Rough figures, taken from calculations and perturbed at random

- 4H-SiC in P63mc, Cl_C–V_C: approximate HSE06 hybrid DFT (remark: Cl_C–v_C(+4) may not be converged) binding energy E_b (Cl_C^{3+} + V_C^{1+} -> (Cl_C–V_C)^{4+}, energy cost of separating the pair) -0.59 eV